Pt2Ru2Cl (R-3m) was studied in ML-r2SCAN, where its plasma frequency equals 4.70 eV.
Within ML-r2SCAN, LuCuSi4Mo (Pnma) is found to have a plasma frequency of 2.35 eV.
MgZn2Si2 (Cmcm) was studied in ML-r2SCAN, where its plasma frequency equals 6.56 eV.
W3Zn3In (Fd-3m) was studied in ML-r2SCAN, from the Fermi surface, where its mean plasma frequency equals 2.83 eV.
Y6Ge2Sc3Te (C2/m) was studied in ML-r2SCAN+rVV10, where its plasma frequency equals 1.54 eV.
Bi2Ni2S5 (P2_1/m) was studied in ML-r2SCAN+rVV10, where its plasma frequency equals 1.31 eV.
Sc3Sb2S (P-3m1) was studied in ML-r2SCAN+rVV10, where its plasma frequency equals 3.32 eV.
HfIrRuAl (I-4m2) was studied in ML-r2SCAN, where its plasma frequency equals 2.11 eV.
Within ML-r2SCAN, Pd6In2B (P4/mmm) is found to have a plasma frequency of 4.01 eV.
Within ML-r2SCAN, from the Fermi surface, La5Zr6Si5 (P2/m) is found to have a mean plasma frequency of 1.82 eV.
Within ML-r2SCAN, LiCuAs (F-43m) is found to have a plasma energy in r2SCAN of 6.74 eV.
Within ML-r2SCAN, GaCo2AgSn2 (P1) is found to have a plasma frequency of 2.11 eV.